Machine-learning estimates, not calculations

Q: What does ML-estimated r2SCAN+rVV10 give for the BeO(0001)A (P6_3mc)/CdTe(111)A (F-43m) interface?
A: The separation work is 0.52 J/m^2.

Q: What does ML-estimated r2SCAN+rVV10 give for the Ta5B6(010) (Cmmm)/Li2AgSb(100) (F-43m) interface (remark: this method failed a lab check: work of separation)?
A: The separation work is 2.16 J/m^2.

Task: estimate the ML-estimated r2SCAN+rVV10 result for the Al(110) (Fm-3m)/YPt3(100) (Pm-3m) interface.
Answer: separation work 4.6 J/m^2

Task: estimate the ML-estimated r2SCAN+rVV10 result for the Ti4O5(101) (I4/m)/BaCu4S3(010) (Cmcm) interface (remark: this method failed a lab check: work of separation).
Answer: separation work 1.72 J/m^2

Task: estimate the ML-estimated r2SCAN+rVV10 result for TiAl(101) on ZnF2(110) (rutile structure) (remark: this method failed a lab check: a work of adhesion's change between two substrates).
Answer: ideal work of separation (W_sep) 1.17 J/m^2

Task: estimate the ML-estimated r2SCAN+rVV10 result for the ScPt3(110) (Pm-3m)/MoN(10-10) (P6_3mc) interface.
Answer: separation work 3.58 J/m^2

Q: What does ML-estimated r2SCAN+rVV10 give for the Mo2B(211) (I4/mcm)/TiH2(101) (I4/mmm) interface?
A: The separation work is 3.59 J/m^2.

Task: estimate the ML-estimated r2SCAN+rVV10 result for the ZrTe5(010) (Cmcm)/Ti2AlC(0001) (P6_3/mmc) interface.
Answer: separation work 2.39 J/m^2

Q: What does ML-estimated r2SCAN+rVV10 give for the Sr2Sn(001) (Pnma)/MgSe(100) (Fm-3m) interface?
A: The separation work is 0.65 J/m^2.

Task: estimate the ML-estimated r2SCAN+rVV10 result for the RbF(100) (Fm-3m)/La2TiO5(100) (Pnma) interface.
Answer: separation work 0.82 J/m^2

Task: estimate the ML-estimated r2SCAN+rVV10 result for the NbAs(101) (I4_1md)/K2PdCl6(111) (Fm-3m) interface (remark: this method failed a lab check: work of separation).
Answer: separation work 1.81 J/m^2

Q: What does ML-estimated r2SCAN+rVV10 give for the Zr3GeO8(001) (I-42m)/BaTiF6(10-10) (R-3m) interface?
A: The separation work is 1.13 J/m^2.

Task: estimate the ML-estimated r2SCAN+rVV10 result for Pm-3m VRh3(100) on P21/c Pd7Se2(001).
Answer: separation work 4.03 J/m^2

Task: estimate the ML-estimated r2SCAN+rVV10 result for the CaIn2P2(10-10) (P6_3/mmc)/RbLuS2(10-14) (R-3m) interface.
Answer: separation work 0.5 J/m^2

Task: estimate the ML-estimated r2SCAN+rVV10 result for Pm-3m FeNi3(100) on Cmcm ZrSi2(021).
Answer: separation work 4.15 J/m^2

Q: What does ML-estimated r2SCAN+rVV10 give for the Pd7Se2(001) (P2_1/c)/Pd3S(001) (Cmcm) interface?
A: The separation work is 2.33 J/m^2.

Task: estimate the ML-estimated r2SCAN+rVV10 result for the LaRh2(111) (Fd-3m)/La4Ti3O12(0001) (R-3) interface (remark: this method failed a lab check: work of separation).
Answer: separation work 1.93 J/m^2

Q: What does ML-estimated r2SCAN+rVV10 give for the PrHg(100) (Pm-3m)/ErAs(100) (Fm-3m) interface?
A: The separation work is 1.74 J/m^2.

Task: estimate the ML-estimated r2SCAN+rVV10 result for the PtSe2(0001) (P-3m1)/HgCdTe2(001) (P-4m2) [zincblende (100)] interface (remark: this method failed a lab check: work of separation).
Answer: separation work 0.29 J/m^2

Task: estimate the ML-estimated r2SCAN+rVV10 result for F-43m GaAs(111)B on P-421m BaS3(100).
Answer: separation work 1.26 J/m^2

Task: estimate the ML-estimated r2SCAN+rVV10 result for the Al(111) (Fm-3m)/TaSi2(0001) (P6_422) interface.
Answer: separation work 3.25 J/m^2

Task: estimate the ML-estimated r2SCAN+rVV10 result for Im-3m Cs(110) on Pm-3m YbHg(100).
Answer: separation work 0.8 J/m^2

Q: What does ML-estimated r2SCAN+rVV10 give for the YSi2(101) (I4_1/amd)/TiAl(110) (P4/mmm) interface?
A: The separation work is 2.74 J/m^2.

Task: estimate the ML-estimated r2SCAN+rVV10 result for the MgPd(100) (Pm-3m)/TiB2(10-11) (P6/mmm) interface.
Answer: separation work 3.05 J/m^2

Task: estimate the ML-estimated r2SCAN+rVV10 result for the MnGa(001) (P4/mmm)/Hf3Si2(111) (P4/mbm) interface.
Answer: separation work 3.46 J/m^2

Q: What does ML-estimated r2SCAN+rVV10 give for the CdAs2(100) (I4_122)/InSe(0001) (P6_3/mmc) interface?
A: The separation work is 0.37 J/m^2.

Q: What does ML-estimated r2SCAN+rVV10 give for C2/m Ni3Sn4(100) on Im-3m Nb(110)?
A: The separation work is 3.29 J/m^2.

Task: estimate the ML-estimated r2SCAN+rVV10 result for the RbLuO2(0001) (R-3m)/CsCuO(110) (Cmcm) interface.
Answer: separation work 0.54 J/m^2

Task: estimate the ML-estimated r2SCAN+rVV10 result for the BaMoO3(100) (Pm-3m)/Sr2SnS4(100) (Ama2) interface (remark: this method failed a lab check: work of separation).
Answer: separation work 1.07 J/m^2

Q: What does ML-estimated r2SCAN+rVV10 give for Im-3m V(110) on Fd-3m Ge(110) (remark: this method failed a lab check: work of separation)?
A: The separation work is 3.48 J/m^2.

Q: What does ML-estimated r2SCAN+rVV10 give for Pm-3m PrB6(111) on Pm-3m LaB6(111)?
A: The separation work is 2.91 J/m^2.

Q: What does ML-estimated r2SCAN+rVV10 give for the HgF2(110) (Fm-3m)/MgV2O6(001) (C2/m) interface?
A: The separation work is 0.67 J/m^2.